Surrogate-model predictions

With ML-predicted HSE06, we obtain for Sn on C's site next to interstitial F in 4H-SiC (remark: shallow levels aren't counted) a ε(+2/+1) above the valence band maximum of 0.35 eV.